Surrogate-model predictions

fluorite-type CoSi2, Ti(Si) diffusing via V(Si) / ML-predicted r2SCAN / long-range migration barrier 1.91 eV
BeO [P63mc], Mo_i in the +4 charge state, wurtzite / ML-predicted r2SCAN / energy barrier for diffusion (excluding formation) 2.7 eV
In2O3 [Ia-3], Te_O–V_O complex in charge state +2, bixbyite / ML-estimated r2SCAN / energy barrier for diffusion (excluding formation) 2.58 eV
Cu2O, +3 state of mobile interstitial B, cuprite / ML-r2SCAN / rate-limiting migration barrier 0.85 eV
CaF2, Be_Ca with a neighbouring V_Ca carrying total charge -2, fluorite-type / ML-predicted r2SCAN / kinetic barrier to long-range diffusion 1.25 eV
ZnO [P63mc], Mn on interstitial sites, q = +1, wurtzite / estimated r2SCAN / activation energy for migration 0.72 eV
zinc-blende GaAs, -2 state of the S interstitial / estimated r2SCAN / energy barrier for diffusion (excluding formation) 1.06 eV
silicon, vacancy-mediated Br_Si (V_Si partner) carrying total charge -1 / surrogate HSE06 / activation energy for migration 1.74 eV
titanium nitride (TiN) [Fm$\bar{3}$m], vacancy-mediated vanadium diffusion on the N sublattice, rock-salt / surrogate r²SCAN / migration barrier 3.66 eV
HfO2 [Pca21], vacancy-mediated Br diffusion, polar orthorhombic, on O's site, paired with a vacancy of O, charge +3 / estimated r2SCAN / activation energy for migration 1.94 eV
monoclinic ZrO2, interstitial Mo atom in the +3 charge state / ML-estimated r2SCAN / long-range migration barrier 2.49 eV
MgO [Fm-3m], Nb_Mg with a neighbouring V_Mg with charge -1, rock-salt / ML-estimated r2SCAN / migration energy 3.06 eV